Estimated by a model fitted to DFT

## B1 MgO, interstitial Cl next to interstitial Na
ML-HSE06 results
remark: shallow levels aren't counted
transition level above valence band (+1/0): 3.83 eV

## monoclinic HfO2, first-neighbour pair formed by interstitial Li and Ag occupying one Hf site
surrogate HSE06 results
binding energy, neutral complex from neutral partners: 5.46 eV

## diamond cubic Si, interstitial Fe next to interstitial N
ML-HSE06 results
remark: shallow levels aren't counted
E(+1/0) − E_VBM: 0.55 eV

## indium gallium zinc oxide (space group P2/m), Li replacing Zn adjacent to interstitial vanadium, an ordered alloy
estimated hybrid DFT (HSE06) results
remark: shallow levels aren't counted
ε(2+/+) − E$_{v}$: 2.29 eV

## 4H-SiC (space group P63mc), Hf on Si's site next to vanadium (V, which isn't a vacancy) on Si's site
estimated HSE06 results
remark: shallow levels aren't counted
transition level below conduction band (0/-1): 1.11 eV

## α-Al2O3, complex of In replacing an Al atom and N in place of one O atom
ML-predicted HSE06 results
binding energy (positive if they attract) (between neutral defects): 0.15 eV

## wurtzite BeO, S on O moving with a neighbouring V_O carrying total charge -2
estimated r2SCAN results
activation energy for migration: 5.63 eV

## h-BN (space group P63/mmc), nearest-neighbor pair of Ti in place of one B atom and an O atom occupying a N site
ML-predicted HSE06 results
remark: shallow levels aren't counted
(-1/-2) level measured from the valence band maximum: 5.45 eV

## α-quartz GeO2, Li_Ge-Y_Ge pair
ML-estimated HSE06 results
remark: shallow levels aren't counted
depth of the -1/-2 level below the CBM: 2.29 eV

## wurtzite GaN (space group P63mc), nearest-neighbor pair of tantalum replacing a gallium atom and carbon substituting for nitrogen
ML-estimated HSE06 results
remark: shallow levels aren't counted
transition level above valence band (+1/0): 3.15 eV

## rutile SnO2, nearest-neighbor pair of Zn replacing a Sn atom and Ca on the Sn site
ML-estimated HSE06 results
binding energy associated with Ca_Sn(0) + Zn_Sn(+1) → Ca_Sn–Zn_Sn(+1): 1.41 eV

## C (space group Fd-3m), Co_C bound to a nearest-neighbour C vacancy carrying total charge -1, diamond-cubic
ML-estimated HSE06 results
activation energy for migration: 7.27 eV

## HfSiO4, +2 state of Ge on interstitial sites, zircon-type
ML-estimated r2SCAN results
migration barrier: 0.82 eV

## 2H-MoS2 (space group P63/mmc), Hf on Mo's site next to Ti on Mo's site
ML-predicted HSE06 results
binding energy (positive if they attract) (between neutral defects): 0.17 eV

## LiTaO3 (space group R3c), vanadium migration by the interstitial mechanism, rhombohedral, charge +5
surrogate HSE06 hybrid DFT results
migration barrier: 3.02 eV

## SiO2 (space group P3221), silver migration by the interstitial mechanism, α-quartz, charge +2
surrogate r2SCAN results
diffusion barrier: 0.2 eV